compound  symmetry  case  method  remark  result
CuOs4Ti3  I4/mmm  -  ML-DFT (r2SCAN)  -  formation energy -0.44 eV per atom
YGe on Cd2SeTe(001)  -  -  ML-DFT (r2SCAN)  -  interface energy -0.86 J/m²
AuSc2Zn  P4/mmm  -  ML-DFT (r2SCAN)  -  predicted band gap 0.00 eV
(001) Co4CuPt2Te12 surface  P4mm  -  ML-DFT (r2SCAN)  -  adsorption energy of OOH by r2SCAN 3.88 eV
(100) ClEr3O4 surface  Cmcm  from the bulk band edges  ML-hybrid DFT (HSE06)  4f levels left out  ionization energy 6.78 eV
MgZn4S5  P42/mmc  at 300 K  ML-DFT (r2SCAN)  -  isotopically pure lattice thermal conductivity 17.3 W/(m K)
amorphous Al0.7Ho0.3O1.5/Ge interface  -  -  ML-r2SCAN with hybrid band edges  a learned potential made the glass; this method failed a lab check; 4f levels left out  electron barrier 2.84 eV
cubic ZnS (111)B on top of cubic GeTe (111), coincidence cell 2  -  -  ML-r2SCAN+rVV10  this method failed a lab check  work of separation 0.68 J/m²